Rough figures, taken from calculations and perturbed at random

We ran approximate HSE06 on Al on La's site next to N on O's site in hexagonal La2O3 (remark: the host may rearrange around Al_La–N_O(+7); Al_La–N_O(+7) may not be converged; Al_La–N_O(+5) may not be converged) and found that its transition level above valence band (+7/+5) is 0.51 eV. We ran approximate HSE06 on the F_O-H_i complex in cubic Y2O3 and found that its 0/-1 level relative to the VBM is 5.17 eV. We ran approximate HSE06 on Y at a site normally held by Al with Mg substituting for Al as its nearest neighbour in α-Al2O3 and found that its E(+2/+1) − E_VBM is 0.2 eV. When fluorine replacing an oxygen atom next to substitutional lanthanum on the zirconium sublattice in zircon (ZrSiO4) is calculated with approximate HSE06, the transition level for +1/0 relative to the VBM is -0.06 eV. We ran approximate HSE06 on a complex of C on the N sublattice and the P_N substitutional defect at nearest-neighbour separation in wurtzite GaN and found that its energy of the 0/-1 transition above the valence band top is 1.42 eV. When the Ga_Si substitutional defect as a nearest neighbour of a vacancy left by a missing Si atom in 4H-SiC is calculated with approximate HSE06 (remark: Ga_Si–v_Si(-1) can rearrange into a lower defect; Ga_Si–v_Si can rearrange into a lower defect), the position of the -1/-2 level above the VBM is 1.57 eV. We ran approximate HSE06 on the first-neighbour pair formed by a single H interstitial and substitutional In on the Zn site in zinc-blende ZnSe (space group F-43m) and found that its +2/0 ionization level above the VBM is 1.22 eV. When Ag occupying one Zn site in the first coordination shell of one Li atom in an interstitial position in B4 ZnO is calculated with approximate HSE06, the +1/0 charge-state transition energy above the VBM is 0.55 eV. When the F_i-F_i complex in silicon is calculated with approximate HSE06, the ε(+2/0) − E_V is -0.01 eV. When a vacancy on the Sn site beside a vacancy on the O site in rutile SnO2 is calculated with approximate HSE06 (remark: v_O–v_Sn can rearrange into a lower defect), the (-1/-2) level measured from the valence band maximum is 1.46 eV. We ran approximate HSE06 on one In atom in place of a host Ge atom with one S atom in place of a host Ge atom as its nearest neighbour in diamond-cubic Ge (space group Fd-3m) (remark: a level of In_Ge–S_Ge(-1) may be missing) and found that its energy of the 0/-1 transition above the valence band top is 0.82 eV. When S at a site normally held by O in the first coordination shell of substitutional Al on the Si site in α-quartz SiO2 is calculated with approximate HSE06, the transition level above valence band (+1/0) is 1.52 eV. When P on Te's site in cubic CdTe is calculated with approximate HSE06 (remark: the host may rearrange around P_Te(+1)), the +1/-1 level, VBM-referenced is 0.19 eV. When the Zr_Sc-Zr_Sc complex in bixbyite Sc2O3 is calculated with approximate HSE06, the -1/-2 level, VBM-referenced is 5.31 eV. When F at a site normally held by O with an empty O lattice site as its nearest neighbour in rutile GeO2 is calculated with approximate HSE06 (remark: at or just beyond a band edge in HSE06), the 0/-1 ionization level above the VBM is 4.08 eV. We ran approximate HSE06 on the Ca_Ga-Fe_Ga pair in β-Ga2O3 and found that its 0/-1 thermodynamic level (from VBM) is 1.1 eV.